Predictions of a model fitted to DFT for real and hypothetical materials (not calculations):

[ML-r²SCAN+rVV10] tetragonal InBe2PF4 in I-42m, (001) slab: surface energy per unit area = 0.4 J/m^2
[ML-r²SCAN+rVV10] orthorhombic Si5B11C5N11 in Pmm2, (210) slab: surface energy per unit area = 3.0 J/m^2
[ML-DFT-r2SCAN] monoclinic Re5La8Ca in C2/m, (001) slab: surface energy per unit area = 0.6 J/m^2
[ML-DFT-r2SCAN] orthorhombic Bi2Li in Pnnm, (310) slab: surface energy per unit area = 0.3 J/m^2
[ML-r²SCAN+rVV10] Mn4SbAs3 in P-6m2, (0001) surface: surface energy per unit area = 1.1 J/m^2
[ML-DFT-r2SCAN] CuZnPS4 in I-4, (100) surface: surface energy per unit area = 0.4 J/m^2
[ML-r²SCAN+rVV10] tetragonal Mg8Cs4As3Br11 in I-42d, (001) slab: surface energy per unit area = 0.3 J/m^2
[ML-DFT-r2SCAN] cubic ZnSc9Ba4O4 in P-43m, (210) slab: surface energy per unit area = 0.6 J/m^2